Machine-learning estimates, not calculations

Formula; Space group; Case; Theory; Remark; Result
ferroelectric orthorhombic hafnium oxide; -; defect pair of a beryllium dopant on a hafnium site and a lanthanum dopant on a hafnium site; ML-predicted DFT-HSE06; shallow levels aren't counted; ε(+1/0) − Ev 0.75 eV
4H-SiC; P63mc; Ti on Si's site next to interstitial Ni; estimated DFT-HSE06; shallow levels aren't counted; ε(+2/+1) − Ev 0.15 eV
α-Al2O3; R-3c; Ca on Al's site next to interstitial O; surrogate DFT-HSE06; shallow levels aren't counted; ε(-1/-3) − Ev 4.65 eV